Machine-learning estimates, not calculations

Co2FeAl(111)/ZrSiS(001) junction
functional: ML-estimated r2SCAN+rVV10
separation work: 1.86 J/m²

Fddd TiSi2(111) on P63/mmc Be(10-10)
functional: ML-estimated r2SCAN+rVV10
separation work: 2.4 J/m²

HoTe(100)/VP(10-10) junction
functional: ML-estimated r2SCAN+rVV10
separation work: 1.43 J/m²

NiAl(110)/WSi2(101) junction
functional: ML-estimated r2SCAN+rVV10
separation work: 3.54 J/m²

YTaO4(001)/Ge(110) junction
functional: ML-estimated r2SCAN+rVV10
separation work: 0.82 J/m²

ScB2(11-20)/Mg3Sb2(10-11) junction
functional: ML-estimated r2SCAN+rVV10
remark: this method failed a lab check: work of separation
separation work: 1.72 J/m²

SrGeTeO6(0001)/ScAlN2(100) [wurtzite (11-20)] junction
functional: ML-estimated r2SCAN+rVV10
separation work: 1.04 J/m²

GaAs(110)/Sr2ZnN2(001) junction
functional: ML-estimated r2SCAN+rVV10
separation work: 0.55 J/m²